Machine-learning estimates, not calculations

Calculations on orthorhombic OsAs₂(101) deposited on cubic SrS(100) with surrogate r2SCAN+rVV10 yield a work of separation of 0.77 J/m2.

Calculations on Pb(001) on LaAlO₃(10−14) with surrogate r2SCAN+rVV10 (remark: this method failed a lab check: a work of adhesion's change between two substrates) yield a work of separation of 0.49 J/m2.

Calculations on Fm-3m Rh(100) on Im-3m K(110) with surrogate r2SCAN+rVV10 yield a work of separation of 1.34 J/m2.

Calculations on tetragonal Ti₂N(111) deposited on monoclinic Al₂O₃(100) with surrogate r2SCAN+rVV10 (remark: this method failed a lab check: work of separation) yield a work of separation of 1.55 J/m2.

With surrogate r2SCAN+rVV10, we obtain for P4/mmm SrNb4O6(001) on Fm-3m Co2FeAl(100) a work of separation of 2.87 J/m2.

Calculations on monoclinic CuAl(001) deposited on tetragonal Mo₂B(001) with surrogate r2SCAN+rVV10 yield a work of separation of 4.26 J/m2.

With surrogate r2SCAN+rVV10, we obtain for hexagonal Zr(0001) deposited on bcc W(111) a work of separation of 4.7 J/m2.

With surrogate r2SCAN+rVV10, we obtain for hexagonal Be(0001) deposited on tetragonal TaP(101) a work of separation of 2.8 J/m2.

With surrogate r2SCAN+rVV10, we obtain for orthorhombic Ag₂SeO₄(001) deposited on orthorhombic Al₄CO₄(110) a work of separation of 1.12 J/m2.

With surrogate r2SCAN+rVV10, we obtain for TiAl(101) on B-terminated YB₂(0001) (remark: this method has passed no lab check, and failed one on pairs that react) a work of separation of 5.78 J/m2.

Calculations on Pt(111) on CaO(110) with surrogate r2SCAN+rVV10 (remark: this method failed a lab check: a work of adhesion's change between two substrates) yield a work of separation of 1.85 J/m2.

With surrogate r2SCAN+rVV10, we obtain for tetragonal TaTe₄(110) deposited on cubic V₃Ge(110) a work of separation of 3.55 J/m2.

Calculations on monoclinic TiO(001) deposited on skutterudite CoSb₃(110) with surrogate r2SCAN+rVV10 (remark: this method failed a lab check: work of separation) yield a work of separation of 2.09 J/m2.

Calculations on cubic TaC(100) deposited on rock-salt PaAs(100) with surrogate r2SCAN+rVV10 yield a work of separation of 1.67 J/m2.

Calculations on hexagonal Si₃N₄(10-10) deposited on trigonal CaMg₂As₂(0001) with surrogate r2SCAN+rVV10 yield a work of separation of 2.14 J/m2.

With surrogate r2SCAN+rVV10, we obtain for cubic SrO(100) deposited on trigonal Pr₂O₂S(0001) a work of separation of 0.7 J/m2.